These notes report only estimates from a machine-learned model of what the named methods would give, not calculations or measurements. Some random noise has been added.

Checked the surrogate DFT-r2SCAN segregation energy (energy change on moving the dopant from inside the semiconductor to its most stable interface site) for C at an interstitial site located at the germanium(110)/sodium boundary (remark: an idealized interface) and got -1.6 eV.
The predicted segregation energy (minimum dopant energy over interface sites minus its energy within the semiconductor) for interstitial Zr at the interface of silicon(100) with an overlayer of chromium (remark: an idealized interface), using surrogate DFT-r2SCAN, is about -3.10 eV.
The value we adopt for the surrogate DFT-r2SCAN dopant segregation energy of interstitial Cu at the plane of contact between NbNi3 and silicon(111) (remark: an idealized interface) is about -1.53 eV.
The table lists the surrogate DFT-r2SCAN segregation energy for substitutional In at the plane of contact between titanium disilicide (C54) and germanium(111) (remark: an idealized interface) as -1.0 eV.
If surrogate DFT-r2SCAN is used for an extra Li atom between lattice sites located at the germanium(110)/Er3Si5 boundary (remark: an idealized interface), the resulting segregation energy is -1.3 eV.
We report the surrogate DFT-r2SCAN segregation energy (final minus initial energy as the dopant leaves the semiconductor interior for the best interface site) for the cobalt (hcp)/germanium(110) heterointerface hosting Zn on a host lattice site (remark: an idealized interface) as -1.30 eV.
The table lists the surrogate DFT-r2SCAN segregation energy per dopant atom for the C-on-Si substitution in the interfacial region of a-Ta0.7La0.3O2.2/silicon(100) (remark: an idealized interface; a learned potential made the glass) as -1.14 eV.
Method: surrogate DFT-r2SCAN; property: segregation energy (minimum dopant energy over interface sites minus its energy within the semiconductor); structure: the Pt_i defect in the interfacial region of platinum monogermanide/silicon(100) (remark: an idealized interface); value: about -0.67 eV.
